Machine-learning estimates, not calculations

ML-estimated r²SCAN+rVV10 gives P4/nmm BaZrN2(001) on Immm Sr2PdO3(001) a work of separation of 1.1 J m⁻².
ML-estimated r²SCAN+rVV10 gives VRh$_3$(111) on Ti$_2$GaN(0001) a work of separation of 5.5 J m⁻².
ML-estimated r²SCAN+rVV10 gives Pd$_5$B$_2$(100) on Pt$_6$Si$_5$(001) a work of separation of 3.3 J m⁻².
ML-estimated r²SCAN+rVV10 gives CdTe(100) on LaSF(001) a work of separation of 0.3 J m⁻².
ML-estimated r²SCAN+rVV10 predicts that LaMg$_3$(111) on rhombohedral LaAlO$_3$(0001) (remark: this method failed a lab check: work of separation) has a work of separation of 1.7 J m⁻².
ML-estimated r²SCAN+rVV10 predicts that PtS(101) on IrF$_3$(01$\bar{1}$2) has a work of separation of 0.7 J m⁻².
ML-estimated r²SCAN+rVV10 gives RuAl(110) on HfC(001) (rock salt structure) (remark: this method has passed no lab check, and failed one on pairs that react) a work of separation of 3.1 J m⁻².
ML-estimated r²SCAN+rVV10 predicts that Fm-3m YSb(100) on I41md NbP(101) has a work of separation of 1.7 J m⁻².
ML-estimated r²SCAN+rVV10 gives MgSe$_2$(100) on RbCaF$_3$(100) a work of separation of 0.6 J m⁻².
ML-estimated r²SCAN+rVV10 gives CaS(100) on polar orthorhombic ZrO$_2$(100) a work of separation of 0.6 J m⁻².
ML-estimated r²SCAN+rVV10 predicts that Bi$_{12}$SiO$_{20}$(110) on Bi$_{12}$GeO$_{20}$(110) has a work of separation of 1.3 J m⁻².
ML-estimated r²SCAN+rVV10 gives SrRuO$_3$(100) on LaCuO$_3$(01$\bar{1}$2) a work of separation of 2.9 J m⁻².
ML-estimated r²SCAN+rVV10 gives Ta$_2$AlC(0001) on GeS(100) (remark: this method failed a lab check: work of separation) a work of separation of 2.8 J m⁻².
ML-estimated r²SCAN+rVV10 predicts that KN$_3$(100) on CaO$_2$H$_2$(0001) has a work of separation of 0.4 J m⁻².
ML-estimated r²SCAN+rVV10 predicts that TiGe$_2$(010) on Cs(100) has a work of separation of 1 J m⁻².
ML-estimated r²SCAN+rVV10 gives rhombohedral CuAlO$_2$(01$\bar{1}$2) on Cu$_2$ZnSiS$_4$(010) a work of separation of 0.7 J m⁻².
ML-estimated r²SCAN+rVV10 gives Ga(010) on IrO2(100) (rutile structure) (remark: this method has passed no lab check, and failed one on pairs that react) a work of separation of 3.3 J m⁻².
ML-estimated r²SCAN+rVV10 gives I4/mcm TiSb2(101) on Fm-3m Li3Sb(110) (remark: this method failed a lab check: work of separation) a work of separation of 1.1 J m⁻².
ML-estimated r²SCAN+rVV10 gives ZrSi(001) on MoP(0001) a work of separation of 4 J m⁻².
ML-estimated r²SCAN+rVV10 gives Pm-3n Mo3Si(111) on P-3m1 Li2CeP2(0001) (remark: this method failed a lab check: work of separation) a work of separation of 2.4 J m⁻².
ML-estimated r²SCAN+rVV10 predicts that Ge(110) on TlBr(100) has a work of separation of 0.3 J m⁻².
ML-estimated r²SCAN+rVV10 gives Ta$_2$Ni(110) on LiCl(100) (remark: this method failed a lab check: work of separation) a work of separation of 0.9 J m⁻².
ML-estimated r²SCAN+rVV10 predicts that HfSi$_2$(021) on Fe(110) has a work of separation of 3.8 J m⁻².
ML-estimated r²SCAN+rVV10 gives ZrTe(10$\bar{1}$0) on PdS$_2$(001) (remark: this method failed a lab check: work of separation) a work of separation of 0.4 J m⁻².